At the ML model of a dielectric-dependent hybrid+SOC level, the Y₀.₅Bi₀.₅InO₃/PbSnO₃ heterojunction, (001) orientation, at the in-plane lattice constant of BaZrO₃ (remark: this method failed a lab check) shows a valence band offset (first layer relative to the second layer) of 0.2 eV. At the ML model of a dielectric-dependent hybrid+SOC level, the NaSbO₃/K₀.₅Ag₀.₅Ta₀.₂₅Nb₀.₇₅O₃ heterojunction, (001) orientation, at the in-plane lattice constant of SrTiO₃ (remark: this method failed a lab check) shows a valence band offset (first layer relative to the second layer) of -1.2 eV. At the ML model of a dielectric-dependent hybrid+SOC level, the PbHf₀.₂₅Ge₀.₇₅O₃/BaSn₀.₂₅Ge₀.₇₅O₃ heterojunction, (001) orientation, at the in-plane lattice constant of Ba₀.₅Sr₀.₅Zr₀.₇₅Sn₀.₂₅O₃ (remark: this method failed a lab check) shows a valence band offset (first layer relative to the second layer) of 0.6 eV. At the ML model of a dielectric-dependent hybrid+SOC level, the PbHfO₃/PbZrO₃ heterojunction, (001) orientation, at the in-plane lattice constant of SrTiO₃ (remark: this method failed a lab check) shows a valence band offset (first layer relative to the second layer) of 0.0 eV. According to an ML model of a dielectric-dependent hybrid+SOC, the BaZrO₃/BiLuO₃ heterojunction, (001) orientation, at the in-plane lattice constant of SrZrO₃ (remark: this method failed a lab check) has a valence band offset (first layer relative to the second layer) of -1.3 eV. At the ML model of a dielectric-dependent hybrid+SOC level, the KNbO₃/LaInO₃ heterojunction, (001) orientation, at the in-plane lattice constant of NdGaO₃ (remark: this method failed a lab check) shows a valence band offset (first layer relative to the second layer) of -0.3 eV. At the ML model of a dielectric-dependent hybrid+SOC level, the β-Al₀.₂₅In₀.₂₅Ga₁.₅O₃/β-Al₁.₂₅In₀.₅Ga₀.₂₅O₃ heterojunction, (010) orientation, at the in-plane lattice constant of β-Ga₂O₃ (remark: this method failed a lab check) shows a valence band offset (first layer relative to the second layer) of 0.2 eV. At the ML model of a dielectric-dependent hybrid+SOC level, the SrSnO₃/Ba₀.₅Sr₀.₅Zr₀.₂₅Hf₀.₇₅O₃ heterojunction, (001) orientation, at the in-plane lattice constant of PbSn₀.₅Ti₀.₅O₃ (remark: this method failed a lab check) shows a valence band offset (first layer relative to the second layer) of -0.2 eV.